Machine-learning estimates, not calculations

compound	theory	remark	work of separation per unit area [J m-2]
fcc Co(100)/BaHCl(001) stack	surrogate r²SCAN+rVV10	this method failed a lab check: work of separation	0.44